Output of a DFT surrogate for possibly hypothetical materials (not calculations)

WZn3N4 (Pmn21), point defect Sn_W by an ML model of the study of a defect (r2SCAN, against HSE06's band edges, with one trapped carrier's self-interaction removed) (remark: further charges may be stable) → mid-gap defect formation energy in the most favourable chemical-potential limit 3.64 eV
Li2AgI3 (C2/m), O on I's site by an ML model of the study of a defect (r2SCAN+rVV10, against HSE06's band edges, with one trapped carrier's self-interaction removed) (remark: further charges may be stable) → mid-gap defect formation energy in the most favourable chemical-potential limit 1.62 eV
Ag2GeSe2S (Cmc21), Ge on Ag's site, in the growth that favours it most by ML-r2SCAN+rVV10 with HSE06 band edges (remark: further charges may be stable) → energy of defect formation with the Fermi level at the gap centre 0.96 eV
NiCd5O6 (C2/m), point defect H_i by an ML model of the study of a defect (r2SCAN, against HSE06's band edges) (remark: further charges may be stable) → mid-gap defect formation energy in the most favourable chemical-potential limit -0.31 eV